Output of a DFT surrogate for materials that may not exist (not calculations)

Calculations on an oxygen vacancy in CoPtGa2O6 (P-31m) with ML-DD-RSH-CAM (remark: further charges may be stable) yield a charge-state transition level (+/0) referenced to the VBM of 1.73 eV.
Calculations on the K2Cu3Se3 (21-30) surface (P6_3/mcm) with ML-r²SCAN+rVV10 yield a surface energy per unit area of 0.36 J m⁻².
Calculations on Ti6C2N (C2/m) with ML-r²SCANh yield an estimated E_g of 0.00 eV.
Calculations on I41/a NbO2(101) on Pna21 MgGeN2(100) with ML-r²SCAN+rVV10 with HSE06 band edges yield a valence band offset of NbO2 with respect to MgGeN2 of 1.37 eV.
Calculations on C4H8N4O2 (P-1) with ML-DD-RSH-CAM with spin-orbit coupling yield an estimated E_g of 7.22 eV.
With ML-DFT (r2SCAN), we obtain for Ta5VPd2C4 (Cm) a shear elastic modulus of 112 GPa.
Calculations on HoNiGe3 (Cmmm) with ML-DFT (r2SCAN) yield a room-temperature resistivity of 29.5 μΩ cm.
Calculations on SrPdZnGe2 (I-4m2) with ML-DFT (r2SCAN) yield a B_0 of 80 GPa.
Calculations on F-terminated diamond(110) contacted by Sc3Si5 with ML-DFT (r2SCAN) yield a specific interface energy γ_i of -4.27 J m⁻².
With ML-r²SCAN+rVV10, we obtain for Ti6NbSb (Amm2) a shear elastic modulus of 44.0 GPa.
With ML-DFT (r2SCAN), we obtain for Zr4SiBiP6 (P1) an estimated E_g of 0.00 eV.
With ML-r²SCAN+rVV10, we obtain for a neutral arsenic vacancy in BaAs2F12 (P-1) (As-rich) a formation enthalpy of 13.84 eV.
With ML-DFT (r2SCAN), we obtain for Ti8Nb3B2Os3C7 (P3) a B_0 of 263 GPa.
With an ML model of a dielectric-dependent hybrid with spin–orbit coupling, we obtain for the BaSnO3–NaNbO3 heterointerface, coherently strained to (001)-oriented AgTaO3 (remark: this method failed a lab check) a valence band offset of BaSnO3 with respect to NaNbO3 of -0.47 eV.
Calculations on K2Cd(SeCN)4·2H2O (C2/c) with ML-r²SCAN+rVV10 yield a B_0 of 16.9 GPa.
With ML-r²SCAN with HSE06 band edges, we obtain for Mg2Er on 3C-SiC(110) (remark: this method failed a lab check; 4f levels left out) a Schottky barrier height for electrons of 0.62 eV.
Calculations on KLiPuCl6 (P-31c) with ML-r²SCAN+U yield an estimated E_g of 1.69 eV.
Calculations on the Pr4Sc9Al3C12 (11-1) surface (C2/m) with ML-r²SCAN+rVV10 yield a surface energy per unit area of 1.56 J m⁻².
With ML-r²SCAN+rVV10, we obtain for the Y2RhAs (10-1) surface (P2_1/m) a surface energy per unit area of 1.19 J m⁻².
Calculations on the Sc4Ga2O (001) surface (I4/mmm) with ML-r²SCAN+rVV10 yield a WF of 3.36 eV.
With ML-hybrid DFT (HSE06), we obtain for Zn4Fe7NiO15 (P-1) an estimated E_g of 1.15 eV.
Calculations on CuNi5Te8 (F-43m) with ML-DFT (r2SCAN) yield a formation energy per atom of -0.20 eV/atom.
With ML-hybrid DFT (HSE06), we obtain for a magnesium-on-copper substitution in Cu2HgGeSeS3 (Cm) (remark: further charges may be stable) a charge-state transition level (+/0) referenced to the VBM of 0.91 eV.
Calculations on the Ba3GeO (101) surface (P4_2/nmc) with ML-r²SCAN+rVV10 yield a surface energy per unit area of 0.66 J m⁻².